Task: estimate the ML-r²SCAN result for amorphous Zr36Ga19Se45 (remark: a learned potential made the glass).
Answer: low-frequency dielectric constant 20.4

Q: What does ML-r2SCAN+rVV10 give for CuPd(110) deposited on Y2SiO5(−111) (remark: this method failed a lab check)?
A: The work of separation W_sep is 1.17 J m-2.

Q: What does ML-r2SCAN+rVV10 give for Te0.45Al0.29Ta0.26O1.985 glass (remark: a learned potential made the glass)?
A: The formation energy E_f is -2.21 eV/atom.

Q: What does ML-r²SCAN give for Ta7CoAg12Sn3Ru5 (P4/mmm)?
A: The formation energy per atom is -0.07 eV/atom.

Q: What does ML-r2SCAN+rVV10 give for Co(CH4N2Se)2(SeCN)2 (P-1) (remark: without LO-TO splitting)?
A: The highest optical phonon frequency at Γ is 3643 cm-1.

Task: estimate the ML-r²SCAN result for the CdZnTe2(110)–PtBi2 interface.
Answer: specific interfacial energy 0.64 J m-2

Task: estimate the ML-r²SCAN result for ZrAg2SrF8 (Pmmm).
Answer: average electron effective mass 0.63 m0

Q: What does ML-r2SCAN+rVV10 with HSE06 band edges give for P6_3mc ZnS(10-10) [4H polytype] with a R-3c GaF3(0001) overlayer?
A: The valence band lineup (GaF3 measured from ZnS) is -4.57 eV.

Task: estimate the ML-r²SCAN result for K0.54Si0.41Al0.05O1.165 glass (remark: a learned potential made the glass).
Answer: low-frequency dielectric constant 6.70

Q: What does ML-r²SCAN give for a (110)-oriented BaNi2SiTe4 surface (Pmn2_1) (from the bulk band edges)?
A: The VBM depth below vacuum is 4.14 eV.

Task: estimate the ML-r²SCAN result for the a-SiO2/a-HfO2 interface with Ba–Li oxide interlayer (cation ratio 50:50) (remark: a learned potential made the glass; this method failed a lab check; the HfO2 is largely crystalline).
Answer: change in threshold voltage -1.199 V

Task: estimate the ML model of a learned potential result for germanium tantalum oxynitride glass (Ta/(Ge+Ta) = 0.23, N/(N+O) = 0.26).
Answer: density 4.74 g/cm^3

Task: estimate the ML-r²SCAN result for ZrHf5Ge5 (I4_1/amd).
Answer: predicted band-gap energy 0.00 eV

Task: estimate the ML-HSE result for CrMn5Li2NaSeN5 (P4/nmm).
Answer: predicted band-gap energy 0.08 eV

Q: What does ML-r²SCAN give for Cs3AlSb2 (Ibam)?
A: The bulk modulus K is 13.1 GPa.

Task: estimate the ML-r2SCAN+rVV10 result for SnGeAu2Se2 (Pn-3).
Answer: G 15.1 GPa

Task: estimate the ML-r2SCAN with HSE06's shift result for Si0.53Bi0.47O1.765 glass (remark: a learned potential made the glass; this method failed a lab check).
Answer: predicted Tauc gap 4.14 eV

Task: estimate the ML-r²SCAN result for a (11-20)-oriented Ni2CaF6 surface (P-31m).
Answer: surface energy 0.78 J m-2

Task: estimate the ML-HSE result for Ga8BeLi16B7O32 (C2).
Answer: predicted band-gap energy 0.36 eV

Q: What does ML-r²SCAN give for ZnPtNiCa2 (Imm2)?
A: The G is 34.6 GPa.

Task: estimate the ML-r²SCAN result for Pd6Ni9Cu6Al4Sr10 (R3m).
Answer: G 28.7 GPa

Task: estimate the ML-r²SCAN result for SrZn7Al5 (Imm2).
Answer: bulk modulus K 76 GPa

Q: What does ML-r²SCAN give for TlCsF4 (P2_1/c)?
A: The high-frequency dielectric constant ε_∞ (r2SCAN) is 2.47.

Task: estimate the ML-r2SCAN+rVV10 result for Pmmn TaNi3(001) on P-62m Pd2Si(0001) (remark: this method failed a lab check).
Answer: work of separation W_sep 3.79 J m-2